Estimates for ideal, clean interfaces

We ran ML-estimated r²SCAN+rVV10 on tetragonal V5Si3(110)/bcc W(100) and found that its work of separation is 6.47 J/m².
When trigonal SrMg2N2(0001)/cubic KCl(100) is calculated with ML-estimated r²SCAN+rVV10, the work of separation is 0.27 J/m².
We ran ML-estimated r²SCAN+rVV10 on Cu(001)/Co-terminated CoSi(111) (remark: this method has passed no lab check, and failed one on pairs that react) and found that its work of separation is 3.03 J/m².
We ran ML-estimated r²SCAN+rVV10 on hexagonal LaCu2(10-11)/fcc Ag(110) and found that its work of separation is 2.23 J/m².
We ran ML-estimated r²SCAN+rVV10 on TaN(10-10) [P-6m2]/cubic MgPd(100) and found that its work of separation is 2.32 J/m².
We ran ML-estimated r²SCAN+rVV10 on P42/mnm V8N(100) on F-43m GaSb(100) (remark: this method failed a lab check: work of separation) and found that its work of separation is 3.13 J/m².
We ran ML-estimated r²SCAN+rVV10 on tetragonal ZnSnP2(110)/cubic SiGe(110) and found that its work of separation is 2.53 J/m².
When tetragonal Sn(100)/hexagonal perovskite Ba5Ta4O15(0001) is calculated with ML-estimated r²SCAN+rVV10 (remark: this method failed a lab check: work of separation), the work of separation is 0.38 J/m².
When RuAl(110) on MoN(10−10) (δ-MoN structure) is calculated with ML-estimated r²SCAN+rVV10 (remark: this method has passed no lab check, and failed one on pairs that react), the work of separation is 3.26 J/m².
We ran ML-estimated r²SCAN+rVV10 on MAX-phase Ti2GaN(0001)/hexagonal Sc5Si3(10-10) and found that its work of separation is 3.94 J/m².
When body-centered tetragonal In(101)/hexagonal BaAgSb(0001) is calculated with ML-estimated r²SCAN+rVV10 (remark: this method failed a lab check: work of separation), the work of separation is 0.82 J/m².
When tetragonal MnIr(110)/hexagonal NbN(10-12) is calculated with ML-estimated r²SCAN+rVV10, the work of separation is 4.18 J/m².
When Pb(001) on S-ended Ti2SC(0001) (211 MAX structure) is calculated with ML-estimated r²SCAN+rVV10 (remark: this method has passed no lab check, and failed one on pairs that react), the work of separation is 0.95 J/m².
We ran ML-estimated r²SCAN+rVV10 on delafossite PtCoO2(0001)/orthorhombic InGaN2(100) [wurtzite (11-20)] (remark: this method failed a lab check: work of separation) and found that its work of separation is 3.56 J/m².
We ran ML-estimated r²SCAN+rVV10 on cubic PbTe(100)/orthorhombic K2S3(010) and found that its work of separation is 0.39 J/m².
We ran ML-estimated r²SCAN+rVV10 on Cu(001)/KCl(001) (remark: this method failed a lab check: a work of adhesion's change between two substrates) and found that its work of separation is 0.4 J/m².
When rutile IrO2(100)/C15 HfMo2(100) is calculated with ML-estimated r²SCAN+rVV10, the work of separation is 6.24 J/m².
We ran ML-estimated r²SCAN+rVV10 on hexagonal ScB2(11-20)/hexagonal BN(0001) (remark: this method failed a lab check: work of separation) and found that its work of separation is 0.46 J/m².
When Fm-3m PbF2(111) on F-43m GaAs(110) is calculated with ML-estimated r²SCAN+rVV10, the work of separation is 0.61 J/m².
We ran ML-estimated r²SCAN+rVV10 on B2 TiTc(110)/tetragonal CdSnP2(101) (remark: this method failed a lab check: work of separation) and found that its work of separation is 2.7 J/m².
When AgMg(110)/SrF2(111) is calculated with ML-estimated r²SCAN+rVV10 (remark: this method failed a lab check: a work of adhesion's change between two substrates), the work of separation is 0.43 J/m².
When Y(0001)/PtSi(210) is calculated with ML-estimated r²SCAN+rVV10 (remark: this method has passed no lab check, and failed one on pairs that react), the work of separation is 3.44 J/m².
We ran ML-estimated r²SCAN+rVV10 on Fm-3m NaF(100) on Fd-3m Ca2Ta2O7(100) and found that its work of separation is 0.35 J/m².
When L10 NbIr(110)/fcc Cu(111) is calculated with ML-estimated r²SCAN+rVV10, the work of separation is 3.88 J/m².
When cubic ScAl3(110)/cubic HfRu(110) is calculated with ML-estimated r²SCAN+rVV10, the work of separation is 3.22 J/m².
We ran ML-estimated r²SCAN+rVV10 on cubic ZrRh3(110)/tetragonal InGaP2(112) [zincblende (110)] (remark: this method failed a lab check: work of separation) and found that its work of separation is 3.62 J/m².
We ran ML-estimated r²SCAN+rVV10 on tetragonal VNi3(001)/hexagonal NiAs(10-11) and found that its work of separation is 3.73 J/m².
When bcc Na(100)/orthorhombic PtGeSe(010) is calculated with ML-estimated r²SCAN+rVV10 (remark: this method failed a lab check: work of separation), the work of separation is 1.32 J/m².
When P63/mmc Dy(10-10) on I41md NbAs(001) is calculated with ML-estimated r²SCAN+rVV10, the work of separation is 3.47 J/m².
When Fd-3m LuRh2(111) on P63/mmc WB2(0001) is calculated with ML-estimated r²SCAN+rVV10, the work of separation is 5.62 J/m².
When antifluorite Be2C(111)/rhombohedral CaSnF6(11-20) is calculated with ML-estimated r²SCAN+rVV10, the work of separation is 1.04 J/m².
When Im-3m Li(110) on P6/mmm YGa2(10-11) is calculated with ML-estimated r²SCAN+rVV10, the work of separation is 1.67 J/m².